Output of a DFT surrogate for real and hypothetical materials.

RbSr₄(BO₃)₃ (Ama2, no. 40) by ML-DFT (r2SCAN) -> vibrational contribution to the free energy at 100 K 78 meV atom⁻¹